A fitted model's guesses for real and hypothetical materials (not calculations).

Calculations on a Fm-3m Na2Se (111)/P213 ZrOS (100) junction with ML-r2SCAN+rVV10 with HSE06 band edges yield a valence band offset E_v(film) − E_v(substrate) of 0.06 eV. Calculations on R-3m SrCN2(01-12) on Pnma MoO3(100) with ML-r2SCAN+rVV10 with HSE06 band edges yield a valence band offset E_v(film) − E_v(substrate) of 2.65 eV. With ML-r2SCAN+rVV10 with HSE06 band edges, we obtain for a R-3 La4Ti3O12 (01-12)/P42/nmc HgI2 (001) junction a valence band offset E_v(film) − E_v(substrate) of 0.10 eV. With ML-r2SCAN+rVV10 with HSE06 band edges, we obtain for a Fm-3m LiCl (100)/C2/c ZnSiO3 (110) junction a valence band offset E_v(film) − E_v(substrate) of 0.58 eV. Calculations on a Fm-3m MgS (100)/Pnma SrZrO3 (010) junction, fit 2 with ML-r2SCAN+rVV10 with HSE06 band edges yield a valence band offset E_v(film) − E_v(substrate) of 1.82 eV. With ML-r2SCAN+rVV10 with HSE06 band edges, we obtain for an I41/amd BaCu2O2 (001)/Cmc21 Cs2S3 (010) junction, fit 2 a valence band offset E_v(film) − E_v(substrate) of 0.46 eV. With ML-r2SCAN+rVV10 with HSE06 band edges, we obtain for a R-3m BaSiF6 (11-20)/Cmcm CaPtO3 (010) junction a valence band offset E_v(film) − E_v(substrate) of -4.73 eV. With ML-r2SCAN+rVV10 with HSE06 band edges, we obtain for Pnma Li3PO4(100) on Fd-3m La2Zr2O7(110) a valence band offset E_v(film) − E_v(substrate) of -0.78 eV. Calculations on a R3m BaTiO3 (11-20)/Fm-3m Tl2PtCl6 (110) junction with ML-r2SCAN+rVV10 with HSE06 band edges yield a valence band offset E_v(film) − E_v(substrate) of 0.56 eV. Calculations on a Pnma SrY2O4 (100)/F-43m GaSb (111)A junction with ML-r2SCAN+rVV10 with HSE06 band edges yield a valence band offset E_v(film) − E_v(substrate) of -3.12 eV. With ML-r2SCAN+rVV10 with HSE06 band edges, we obtain for a R-3m MgCN2 (01-12)/P42/mnm SnO2 (100) junction, fit 2 a valence band offset E_v(film) − E_v(substrate) of 1.87 eV. Calculations on a P21/c SrNb2O6 (010)/F-43m BAs (110) junction with ML-r2SCAN+rVV10 with HSE06 band edges yield a valence band offset E_v(film) − E_v(substrate) of -3.73 eV. Calculations on a C2/m Al2O3 (100)/F-43m TbNiSb (110) junction with ML-r2SCAN+rVV10 with HSE06 band edges (remark: 4f levels left out) yield a valence band offset E_v(film) − E_v(substrate) of -4.52 eV. Calculations on P-6m2 InSe(0001) on R-3 ZnPtF6(01-12), fit 2 with ML-r2SCAN+rVV10 with HSE06 band edges yield a valence band offset E_v(film) − E_v(substrate) of 3.77 eV. Calculations on a R-3m CdCN2 (01-12)/Pn-3m SiC2N4 (110) junction with ML-r2SCAN+rVV10 with HSE06 band edges yield a valence band offset E_v(film) − E_v(substrate) of 1.13 eV. With ML-r2SCAN+rVV10 with HSE06 band edges, we obtain for R-3c MgCO3(10-14) on Fdd2 Sr3P4(100), fit 3 a valence band offset E_v(film) − E_v(substrate) of -4.31 eV. With ML-r2SCAN+rVV10 with HSE06 band edges, we obtain for a Fm-3m Na2Te (110)/I41/a BaMoO4 (001) junction a valence band offset E_v(film) − E_v(substrate) of 3.09 eV. Calculations on a F-43m InSb (110)/P3121 BaZnO2 (01-12) junction with ML-r2SCAN+rVV10 with HSE06 band edges yield a valence band offset E_v(film) − E_v(substrate) of 2.32 eV. With ML-r2SCAN+rVV10 with HSE06 band edges, we obtain for an I4/mmm Bi2O2Se (112)/F-43m ZrCoBi (110) junction, fit 2 a valence band offset E_v(film) − E_v(substrate) of -1.04 eV. Calculations on a Fm-3m SrTe (100)/P63/mmc WS2 (0001) junction with ML-r2SCAN+rVV10 with HSE06 band edges yield a valence band offset E_v(film) − E_v(substrate) of 0.73 eV. Calculations on a R-3m RbNdS2 (10-14)/Fd-3m Si (110) junction, fit 4 with ML-r2SCAN+rVV10 with HSE06 band edges (remark: 4f levels left out) yield a valence band offset E_v(film) − E_v(substrate) of -1.74 eV. Calculations on a Fm-3m MgS (100)/Pnma Sr2Sn (101) junction with ML-r2SCAN+rVV10 with HSE06 band edges yield a valence band offset E_v(film) − E_v(substrate) of -2.90 eV. With ML-r2SCAN+rVV10 with HSE06 band edges, we obtain for an I-4m2 KGa3 (112)/P42/mnm TiO2 (101) junction, fit 2 a valence band offset E_v(film) − E_v(substrate) of 2.97 eV. Calculations on a Pnma SrY2O4 (001)/P63mc AlN (10-10) junction with ML-r2SCAN+rVV10 with HSE06 band edges yield a valence band offset E_v(film) − E_v(substrate) of -0.85 eV.